1. BaCuBiAs (P422): ML-DFT-r2SCAN shear modulus 22 GPa
2. La4CoO8 (C2/c): ML-r2SCAN+U shear modulus 52 GPa
3. Ca10Ge6F (I-42m): ML-DFT-r2SCAN shear modulus 29 GPa
4. La2HfAl9 (P4/mmm): ML-DFT-r2SCAN shear modulus 60 GPa
5. MnLaIn3S7 (Cmm2): ML-r2SCAN+rVV10 shear modulus 20 GPa
6. Y2NbNi6Ge3C2 (P-1): ML-DFT-r2SCAN shear modulus 69 GPa
7. Dy3Zr2SiBiO12 (R-3): ML-DFT-r2SCAN shear modulus 83 GPa
8. Ba3LaNbO7 (Cmcm): ML-r2SCAN+U shear modulus 45 GPa
9. GdMo5O8 (P2_1/c): ML-r2SCAN+U+rVV10 shear modulus 70 GPa
10. NaLuS2 (R-3m): ML-r2SCAN+rVV10 shear modulus 37 GPa
11. UPt2Zn (Pnma): ML-DFT-r2SCAN shear modulus 37 GPa
12. Li2MgSiS4 (I-4): ML-DFT-r2SCAN shear modulus 20 GPa